Sr3ZnAl4 (space group P63mc), (10-10) surface by ML-DFT-r2SCAN -> specific surface energy 0.73 J/m2